compound; symmetry; system; functional; remark; result
Zr(SeO4)2; Pnma; -; ML-r²SCAN; without LO-TO splitting; ω_max(Γ) 1058 cm⁻¹
ZrTaWC3; C2/m; -; ML-GGA-PBEsol; -; resistivity ρ at 300 K 36.6 μΩ cm
Mg2Pd15Ga2; R-3m; -; ML-r²SCAN; -; enthalpy of formation -0.35 eV atom⁻¹
amorphous Al2O3-La2O3-HfO2-SiO2 (molar ratio 35.2:24.8:28.8:11.2); -; -; ML-r²SCAN+rVV10; a learned potential made the glass; ρ 5.46 g/cm^3
TiN(001) on YVO4(110) (zircon structure); -; -; ML-r²SCAN+rVV10 with HSE06 band edges; -; ΦBn 0.21 eV
Cu4Ru3(0001) surface; R-3m; -; ML-r²SCAN+rVV10; -; E_vac − EF 4.76 eV
MoCr4Pt; F-43m; -; ML-r²SCAN; -; plasma frequency ωp 3.67 eV
CoRuCu; P3m1; neutral Ru monovacancy (V_Ru), μ_Ru at the Ru-rich limit; ML-r²SCAN; -; energy of formation 1.53 eV